A fitted model's guesses for materials that may not exist:

| Formula | Symmetry | Case | Method | Remark | Result |
|---|---|---|---|---|---|
| N17H12Cl2FeO | P-1, no. 2 | - | ML-hybrid DFT (HSE06) | - | predicted band gap Eg 2.86 eV |
| fcc Pt | - | single selenium impurity atom | ML-DFT (r2SCAN) | - | enthalpy of solution from the pure element 1.38 eV |
| (10-11) ZrIrC2 surface | P63/mmc, no. 194 | - | ML-DFT (r2SCAN) | - | E_surf 1.95 J/m2 |
| Ta5Sb2As3O25 | P-62c, no. 190 | Os at the Ta position, in the growth that favours it most | ML-r2SCAN with HSE06 band edges | further charges may be stable | defect formation energy at mid-gap 0.81 eV |